Estimates for ideal, clean interfaces

Compound; Method; Remark; W_sep [J m⁻²]
HgCdTe2(001) (P-4m2) [zincblende (100)] grown on MgO(100) (Fm-3m); ML-predicted r2SCAN+rVV10; -; 0.33
MoS2(0001) (R3m) grown on ZnCN2(110) (I-42d); ML-predicted r2SCAN+rVV10; -; 0.3
film of Be(0001) on ZnO(10−10); ML-predicted r2SCAN+rVV10; this method failed a lab check: a work of adhesion's change between two substrates; 1.75
Nb3Au(110) (Pm-3n) grown on TiIr3(100) (Pm-3m); ML-predicted r2SCAN+rVV10; -; 5.62
P63/mmc Re(0001) on Pbam Y4C5(010); ML-predicted r2SCAN+rVV10; -; 3.83
ZrGe(110) (Pnma) grown on Ni3S2(01-12) (R32); ML-predicted r2SCAN+rVV10; -; 3.1
IrGe(001) (Pnma) grown on BaPdS2(010) (Cmcm); ML-predicted r2SCAN+rVV10; this method failed a lab check: work of separation; 1.37
CdSe(111)A (F-43m) grown on BaMg2P2(0001) (P-3m1); ML-predicted r2SCAN+rVV10; -; 1.06
TiSi2(111) (Fddd) grown on Si3N4(10-10) (P6_3/m); ML-predicted r2SCAN+rVV10; this method failed a lab check: work of separation; 2.11
Pm-3n Nb3Sn(100) on Fm-3m KH(100); ML-predicted r2SCAN+rVV10; this method failed a lab check: work of separation; 0.93
In(001) (I4/mmm) grown on LiGa(100) (Fd-3m); ML-predicted r2SCAN+rVV10; -; 1.22
InVO4(010) (Cmcm) grown on SrZnO2(001) (Pnma); ML-predicted r2SCAN+rVV10; -; 2.26
GaF3(0001) (R-3c) grown on PbS(111) (Fm-3m); ML-predicted r2SCAN+rVV10; -; 0.72
CaTi2O4(001) (Cmcm) grown on Nb5Ge3(110) (I4/mcm); ML-predicted r2SCAN+rVV10; -; 2.56
CoSn(10-10) (P6/mmm) grown on Nb3S4(11-20) (P6_3/m); ML-predicted r2SCAN+rVV10; -; 1.5
Pm-3m RbAu(100) on Fm-3m MgSe(100); ML-predicted r2SCAN+rVV10; -; 0.51